Surrogate-model predictions (not first-principles results):

Calculations on Ca2Ga4ZnAl3 [Ccce] with ML-r2SCAN yield a DOS(EF) of 0.22 per eV per atom.